Formula; Theory; Remark; n (λ = 633 nm)
a-SnO2-Al2O3-SiO2-In2O3 (molar ratio 76.7:6.1:12.2:5); ML-r²SCAN with HSE06's shift; "a learned potential made the glass; this method failed a lab check"; 1.977